Estimates, from a fitted model

Columns: ML-estimated direct gap [electron-volts]; ML-estimated bandgap [electron volts]
zinc aluminum gallium oxide (ZnAl0.96Ga1.04O4), 5.8 5.45
BiSeCl (bismuth selenochloride), 1.7 1.52
Rb1.84K0.16S, 3.4 2.72
aluminum iron oxide (Al1.9Fe0.1O3), 4.3 4.67
europium thallium tin oxide (Eu3Tl2Sn2O8), 1.9 1.73
copper bismuth yttrium oxide (CuBiY2O8) (#2), 1.9 1.73
Ca4OS3, 4.6 4.41
ZnAl0.57Ga1.43O4, 5.5 4.96
SmCoO2.8329Pd0.1491, 1.8 1.37
sodium magnesium phosphide (NaMgP), 2.4 1.88
thallium europium tin sulfide (Tl2Eu3Sn2S8), 1.9 1.65
Sr3P2Sn2Se8, 1.8 1.62
silver vanadium sulfide (Ag3VS3), 1.3 1.26
tin phosphide (Sn3P4), 1.1 0.87
RuGe0.99Si0.01, 0.33 0.13
Sr3SbP, 1.2 1.29